* BaZnCoF6 (C2/c): ML-r2SCAN+U mass-specific isochoric heat capacity at 298 K 0.537 J/g·K
* O4SbTa (No. 33): ML-r2SCAN meta-GGA mass-specific isochoric heat capacity at 298 K 0.315 J/g·K